Surrogate-model predictions

ML-estimated HSE06 gives a single C interstitial adjacent to the H interstitial in alpha-quartz SiO2 (space group P3221) (remark: shallow levels aren't counted) a thermodynamic charge transition level (0/-1) from the valence band of 4.53 eV.